Machine-learning estimates:

crystal; space group; functional; permittivity at 633 nm (ε2)
Nb2VTe4; P21/m, #11; ML-r2SCAN+rVV10; 11.5
Fe2SiSnAs2; P-1, #2; ML-r2SCAN+rVV10; 21.4
AgSSe; Pnma, #62; ML-r2SCAN+rVV10; 2.6
Sc3Pt2Au3; Cmcm, #63; ML-r2SCAN; 15.5
Ba2NiHfGe4; Amm2; ML-r2SCAN; 15.2
NbAg8Zn2; C2/m, #12; ML-r2SCAN; 25.8
Ca3Hf; Cmcm, #63; ML-r2SCAN+rVV10; 12.8
NbMo15; Cmmm, #65; ML-r2SCAN; 31.2
InAlBiAs; I212121, #24; ML-r2SCAN; 9.3
SrAgNi; P-6m2, #187; ML-r2SCAN; 16.4
Ba3Ga2Ge3; Cmcm, #63; ML-r2SCAN; 16.6
Au2Ga5; P63/mmc; ML-r2SCAN; 33.3